Within ML-r2SCAN+rVV10, a-(PbO)0.969(La2O3)0.031 (remark: a learned potential made the glass) is found to have a modulus of elasticity in tension of 30.9 GPa.

Within ML-r2SCAN+rVV10, a monoclinic CuAl(001)/B1 KF(100) stack, fit 2 (remark: this method failed a lab check) is found to have an ideal work of separation (W_sep) of 0.59 J m-2.

Within ML-DFT-r2SCAN, a-Mo45B55 (at.%) (remark: a learned potential made the glass) is found to have a density (d) of 7.88 g/cc.

a monoclinic Nb2O5(001)/tetragonal InGaSb2(100) [zincblende (110)] stack was studied in ML-r2SCAN+rVV10 (remark: this method failed a lab check), where its ideal work of separation (W_sep) equals 0.38 J m-2.

Sc4BiSe2 in Cmcm was studied in ML-DFT-r2SCAN, where its compression modulus equals 78 GPa.

A dilute Ga solute in W in Pm-3n was studied in ML-DFT-r2SCAN, where its solution energy referenced to the solute's elemental chemical potential equals 0.50 eV.

Within ML-r2SCAN+U+rVV10, the (10-14) face of magnesium manganese oxide (MgMn3O7) in R-3, no. 148 is found to have an ionization potential of 6.87 eV.

Within ML-DFT-r2SCAN, CsKAl7N5O8 in Pc, no. 7 (remark: without LO-TO splitting) is found to have a highest Γ-point phonon frequency of 1164 cm^-1.

Within ML-DFT-r2SCAN, Ni55Fe31B14 amorphous alloy (at.%) (remark: a learned potential made the glass) is found to have a formation energy E_f of 0.00 eV/atom.

Within ML-r2SCAN and HSE06, calcium gallium nitride (Ca6GaN5) in P6_3/mcm, no. 193 is found to have a static εr of 13.3.

the HfC/BAs(001) metal-semiconductor junction was studied in ML-DFT-r2SCAN, where its interfacial energy equals 1.11 J m-2.

BeSiO3 in Aem2, no. 39 was studied in ML-r2SCAN and r2SCAN+rVV10, where its ε_inf equals 2.54.

Within ML-DFT-HSE06, Sr3Zn6InW4N15 in P1, no. 1 is found to have an ε_inf of 5.45.

Within ML-DFT-r2SCAN, the (013) face of Ca2ScAs2H in Pnma, no. 62 (from the bulk band edges) is found to have an ionization potential of 3.98 eV.

Al0.5Ga0.5As0.8125Sb0.1875/Si0.25Ge0.75 on Ge(001) was studied in ML-HSE06+SOC (remark: this method failed a lab check), where its band offset CBM(second layer) − CBM(first layer) equals -0.30 eV.

Within ML-r2SCAN+rVV10, Ibam SiS2(100) on P-3m1 La2O3(01-11) (remark: this method failed a lab check) is found to have an ideal work of separation (W_sep) of 0.25 J m-2.